Estimates, from a fitted model

# ML-estimated band gap [eV]; ML-estimated highest optical phonon frequency [wavenumbers]; ML-estimated bulk modulus [GPa]; ML-estimated hardness H [GPa]
Ga2MgSe2O2: 3.05 653 61 4.39
Zn0.7S0.66B0.3As0.34: 2.45 747 79 5.5
NaSr3TcO6: 1.47 713 95 7.1
CdBi2Na2Rb2Cl12: 3.28 280 18.1 0.71
LiFeP1.4As0.6O7: 2.50 1198 78 6.7
triclinic Si4P4Pd (P1, triclinic): 1.62 524 100 9.2
Pd0.98Pt0.02O: 0.87 651 181 5.8
Cu1.8Rb0.2CdGeS4: 2.02 400 73 3.02
orthorhombic Fe2EuS3 (Cmcm, orthorhombic): 0.44 374 46.5 2.10
Nd1.81Sb0.19YO4Cl (P4/mmm): 3.62 618 95 4.71
Al2SnTe3: 1.27 331 27.2 1.42
AlCa2.97Cd0.03ClS4: 4.16 477 48.0 2.85
La3SbVS7: 1.41 401 56 3.35
Li0.3Ag0.7F2: 1.68 563 35.8 2.14
SbAsSe3: 1.31 253 28.2 0.72
TbCsTe2: 2.26 145 28.9 1.29